Compound; Functional; Remark; Gate threshold voltage shift [V]
(Al,Sm)Ox-inserted amorphous SiO2/HfO2 (inserted cations: 50% Al, 50% Sm); ML-r²SCAN; "a learned potential made the glass; this method failed a lab check; the HfO2 is largely crystalline"; -0.25
(Sc,Tc)Ox-inserted amorphous SiO2/HfO2 (inserted cations: 50% Sc, 50% Tc); ML-r²SCAN; "a learned potential made the glass; this method failed a lab check; the HfO2 is largely crystalline"; -0.22
(P,Ce)Ox-inserted amorphous SiO2/HfO2 (inserted cations: 75% P, 25% Ce); ML-r²SCAN; "a learned potential made the glass; this method failed a lab check; the HfO2 is largely crystalline"; -0.64
(Lu,Th)Ox-inserted amorphous SiO2/HfO2 (inserted cations: 50% Lu, 50% Th); ML-r²SCAN; "a learned potential made the glass; this method failed a lab check; the HfO2 is largely crystalline"; -0.29
(Cs,Na)Ox-inserted amorphous SiO2/HfO2 (inserted cations: 75% Cs, 25% Na); ML-r²SCAN; "a learned potential made the glass; this method failed a lab check; the HfO2 is largely crystalline"; -2.17
(Y,Tc)Ox-inserted amorphous SiO2/HfO2 (inserted cations: 75% Y, 25% Tc); ML-r²SCAN; "a learned potential made the glass; this method failed a lab check; the HfO2 is largely crystalline"; -0.36
(Yb,Po)Ox-inserted amorphous SiO2/HfO2 (inserted cations: 75% Yb, 25% Po); ML-r²SCAN; "a learned potential made the glass; this method failed a lab check; the HfO2 is largely crystalline"; -0.60
(Nd,Ge)Ox-inserted amorphous SiO2/HfO2 (inserted cations: 75% Nd, 25% Ge); ML-r²SCAN; "a learned potential made the glass; this method failed a lab check; the HfO2 is largely crystalline"; -0.46